These calculated values have been blurred a little, so none is exact

Within approximate r2SCAN, Mn_int with charge +2 in 3C-SiC (unpaired electrons: 5) is found to have a migration enthalpy (in all three dimensions) of 2.84 eV. A complex of a vacancy on the O sublattice and Hf at a site normally held by Ga at nearest-neighbour separation in β-Ga2O3 was studied in approximate HSE06 (remark: Hf_Ga–v_O(+3) has rearranged away from the named sites), where its binding energy associated with Hf_Ga(+1) + v_O(+2) → Hf_Ga–v_O(+3) equals -0.66 eV. W on In's site next to interstitial H in crystalline InGaZnO4, with Ga and Zn ordered in rows was studied in approximate HSE06, where its position of the +3/+2 level above the VBM equals 2.69 eV. Within approximate HSE06, mobile interstitial Au in the +3 charge state in bixbyite In2O3 is found to have a kinetic barrier to long-range diffusion (in all three dimensions) of 1.76 eV. Au_int in the +1 charge state in rutile TiO2 was studied in approximate r2SCAN, where its migration enthalpy (along [0 0 1]) equals 0.64 eV. Within approximate HSE06, C at an Al site paired with a Hf atom occupying an Al site in corundum (Al2O3) (remark: C_Al–Hf_Al(0) has rearranged away from the named sites) is found to have a binding energy for C_Al(-1) + Hf_Al(+1) → C_Al–Hf_Al(0) of 1.82 eV. The nearest-neighbour pair of the N-on-C substitution and S on the C sublattice in diamond (C) was studied in approximate HSE06 (remark: N_C–S_C(-1) has rearranged away from the named sites), where its +1/-1 transition level relative to the CBM (downward) equals 1.32 eV. The Nb_W-O_Se pair in 2H-WSe2 was studied in approximate HSE06, where its 0/-1 level, VBM-referenced equals 0.32 eV. Interstitially diffusing Ga, q = +1 in β-Si3N4 was studied in approximate HSE06, where its hopping barrier for long-range diffusion (along [0 0 1]) equals 0.3 eV. Within approximate r2SCAN, Ga on Ti moving with a neighbouring V_Ti in rock-salt TiC (remark: The search reached its limit of time before it had tried every likely hop, so a lower path is likelier than usual; In r2SCAN the search met a form with two or more host atoms on other elements' sites, 3.9 eV under the path's top; The C atoms round a vacancy of Ti can bond to each other in many ways, of which a search meets only some) is found to have a kinetic barrier to long-range diffusion (in all three dimensions) of 7.65 eV. Within approximate HSE06, a complex of the N-on-O substitution and Si at a site normally held by Hf at nearest-neighbour separation in HfO2 in Pca21 is found to have a binding energy of the complex formed via N_O(-1) + Si_Hf(0) → N_O–Si_Hf(-1) of -0.08 eV. The +3 state of Al_i in Sc2O3 (bixbyite) was studied in approximate r2SCAN, where its hopping barrier for long-range diffusion (in all three dimensions) equals 0.96 eV. The Mg_Zr-Mg_Zr complex in monoclinic ZrO2 in P21/c was studied in approximate HSE06 (remark: the host may rearrange around Mg_Zr–Mg_Zr(0); the host may rearrange around Mg_Zr–Mg_Zr(-1)), where its ε(0/-1) − E_V equals 1.44 eV. S migration by the vacancy mechanism in GaAs in F-43m (zinc-blende, on As's site, paired with a vacancy of As, charge +2) was studied in approximate r2SCAN (remark: The guest and the vacancy have formal charges of one sign, so they may repel, and be kept together only by the definition), where its migration barrier (in all three dimensions) equals 3.08 eV. C in place of one O atom paired with a Mg atom occupying a Si site in α-quartz SiO2 was studied in approximate HSE06 (remark: C_O–Mg_Si(-3) may not be converged), where its charge transition level (-2/-3) below the conduction band minimum equals 1.33 eV. A nearest-neighbor pair of substitutional Te on the Si sublattice and C substituting for Si in diamond cubic Si in Fd-3m was studied in approximate HSE06, where its ε(+1/0) − E_V equals 0.74 eV. The nearest-neighbour pair of a single N atom replacing O and Ge occupying one La site in hexagonal La2O3 in P-3m1 was studied in approximate HSE06 (remark: Ge_La–N_O(+6) may not be converged; the host may rearrange around N_O(+5); N_O(+5) may not be converged), where its binding energy of the pair in charge state +6 equals 0.93 eV. Within approximate HSE06, substitutional C on the N sublattice next to Li replacing a Ga atom in wurtzite GaN in P63mc (remark: C_N–Li_Ga can rearrange into a lower defect) is found to have a binding energy (positive if they attract) (Fermi level at the conduction band's bottom) of -1.56 eV. Within approximate HSE06, Li on the Mg sublattice and Li at a site normally held by Mg on neighbouring sites in B1 MgO is found to have a transition level above valence band (0/-1) of 0.65 eV. Within approximate HSE06, one P atom in place of a host Si atom in the first coordination shell of substitutional Al on the Si site in HfSiO4 in I41/amd (remark: Al_Si–P_Si(-2) has rearranged away from the named sites; Al_Si–P_Si(-4) has rearranged away from the named sites; some electrons of Al_Si–P_Si(-4) may be the host's own) is found to have an energy of the -2/-4 transition above the valence band top of 6.68 eV. Li on Al's site next to interstitial H in wurtzite AlN was studied in approximate HSE06, where its -1/-3 thermodynamic level below the CBM equals 0.42 eV. Within approximate HSE06, C on O's site next to a vacancy of O in HfZrO4 in Pc (an ordered alloy) (remark: the host may rearrange around C_O–v_O(+8); C_O–v_O(+8) may not be converged; the host may rearrange around C_O–v_O(+6); C_O–v_O(+6) may not be converged) is found to have a (+8/+6) level measured from the valence band maximum of 2.71 eV. Within approximate HSE06, F at a site normally held by O in the first coordination shell of a single O vacancy in zircon-type ZrSiO4 is found to have a transition level for +1/-1 relative to the VBM of 5.47 eV. The Ag_Zn-V_S complex in zinc-blende ZnS was studied in approximate HSE06, where its transition level for +1/-1 relative to the VBM equals 1.62 eV. The nearest-neighbour pair of a single Ge vacancy and Bi occupying one Ge site in diamond-cubic Ge in Fd-3m was studied in approximate HSE06, where its transition level above valence band (0/-1) equals 0.47 eV. Ar atom at an interstitial site, q = 0 in fluorite CaF2 was studied in approximate r2SCAN, where its diffusion barrier (in all three dimensions) equals 1.29 eV. The P_S-P_S pair in bulk 2H-MoS2 was studied in approximate HSE06 (remark: P_S–P_S(-2) has its parts in two layers), where its binding energy (positive if they attract) (Fermi level at the conduction band's bottom) equals -0.01 eV. Within approximate r2SCAN, Ti-site In with an adjacent Ti vacancy in TiN in Fm-3m (rock-salt) is found to have a migration barrier (in all three dimensions) of 3.29 eV. Vacancy-assisted Ca on Cd sites (with V_Cd), q = -2 in zinc-blende CdTe was studied in approximate HSE06, where its migration barrier (in all three dimensions) equals 1.25 eV. Mobile interstitial Be in the +2 charge state in GaSb (zinc-blende) was studied in approximate r2SCAN (remark: r2SCAN's barrier changed by +0.40 eV from the smaller supercell to the larger, so it may not be converged in the cell's size), where its kinetic barrier to long-range diffusion (in all three dimensions) equals 0.68 eV. Within approximate HSE06, Ga on Sn's site next to Sb on Sn's site in rutile SnO2 in P42/mnm is found to have a binding energy (positive if they attract) (between neutral defects) of 2.24 eV. The Na_Zn substitutional defect and the Zn monovacancy side by side in B4 ZnO was studied in approximate HSE06, where its transition level for -2/-3 relative to the VBM equals 1.75 eV.